Properties predicted by machine learning for real and hypothetical materials:

Q: What does ML-r2SCAN+rVV10 give for C28H26N4NiO10 (P-1) (remark: without LO-TO splitting)?
A: The ω_max(Γ) is 3459 cm⁻¹.

Q: What does ML-DFT-r2SCAN give for CaNi4Si (Cmmm)?
A: The formation enthalpy is -0.40 eV/atom.

Task: estimate the ML-r2SCAN on a learned potential's paths result for vanadium vacancy diffusion in Nb6VNi (I4/mmm) (path: the easiest).
Answer: migration barrier 0.88 eV

Q: What does ML-r2SCAN+rVV10 with HSE06 band edges give for Fm-3m CaO(100) on I-42d CuGaS2(101)?
A: The valence band offset E_v(CaO) − E_v(CuGaS2) is -0.80 eV.

Q: What does ML-DFT-r2SCAN give for the (111) face of YSc7O12 (C2/c)?
A: The ionisation energy is 6.22 eV.

Q: What does ML-r2SCAN+rVV10 with HSE06 band edges give for P4/nmm PrOCl(001) on P4/nmm Bi2OS2(001) (remark: 4f levels left out)?
A: The valence band offset E_v(PrOCl) − E_v(Bi2OS2) is -2.27 eV.

Q: What does ML-HSE06 + SOC give for the ZnS0.5Te0.5/In0.625Al0.25Ga0.125As0.5P0.5 heterojunction, coherently strained to (001)-oriented InP (remark: this method failed a lab check)?
A: The conduction band offset E_c(In0.625Al0.25Ga0.125As0.5P0.5) − E_c(ZnS0.5Te0.5) is -0.54 eV.

Task: estimate the ML-r2SCAN and r2SCAN+rVV10 result for LaGdCl6 (R3).
Answer: high-frequency dielectric constant 3.00